Estimated by a model fitted to DFT

Calculations on the beryllium-tungsten pair (Be_In–W_In) in bixbyite In2O3 (Ia-3) with surrogate HSE06 yield a pairing energy (neutral pair from neutral constituents, isolated defects minus complex) of 2.91 eV. With ML-predicted HSE06, we obtain for the vacancy-nickel pair (Va_Zr–Ni_i) in monoclinic ZrO2 (P21/c) a pairing energy (neutral pair from neutral constituents, isolated defects minus complex) of 5 eV. With ML-estimated HSE06, we obtain for the silver-fluorine pair (Ag_Ti–F_O) in rutile TiO2 (P42/mnm) (remark: shallow levels aren't counted) a (+/2+) charge transition level above the VBM of 0.22 eV. Calculations on the gallium-niobium pair (Ga_P–Nb_In) in indium phosphide (InP) with ML-HSE06 yield a pairing energy (Ga_P⁰ + Nb_In²⁺ -> (Ga_P-Nb_In)²⁺, isolated defects minus complex) of 0.69 eV. With ML-predicted HSE06, we obtain for Na on Zn's site next to interstitial C in zinc-blende ZnS (F-43m) a pairing energy (Fermi energy at the conduction band edge, isolated defects minus complex) of -0.66 eV. With ML-estimated HSE06, we obtain for P on Hf's site next to Si on Hf's site in HfO2 (Pca21) (remark: shallow levels aren't counted) a (-/+) charge transition level above the VBM of 4.22 eV. Calculations on palladium diffusing interstitially in Si2N2O (Cmc21) (orthorhombic, doubly positive) with ML-estimated HSE06 yield a migration barrier of 0.56 eV. With ML-predicted HSE06, we obtain for the carbon-iron pair (C_As–Fe_i) in c-BAs (remark: shallow levels aren't counted) a (0/+) charge transition level below the CBM of 1.18 eV. Calculations on Cd migration by the vacancy mechanism in C (Fd-3m) (diamond-cubic, on C's site, paired with a vacancy of C, charge +2) with ML-predicted r2SCAN yield a migration barrier of 8.49 eV. With ML-predicted HSE06, we obtain for C on Zr's site next to interstitial Li in HfZrO4 (Pc) (an ordered alloy) a pairing energy (Fermi energy at the conduction band edge, isolated defects minus complex) of 2.35 eV. Calculations on Cr migration by the interstitial mechanism in SnO2 (P42/mnm) (rutile, charge +6) with surrogate r2SCAN yield a migration barrier of 1.09 eV. With estimated HSE06, we obtain for the silver-antimony pair (Ag_Zn–Sb_Zn) in zinc oxide (ZnO) a pairing energy (Ag_Zn⁻ + Sb_Zn²⁺ -> (Ag_Zn-Sb_Zn)⁺, isolated defects minus complex) of 1.09 eV.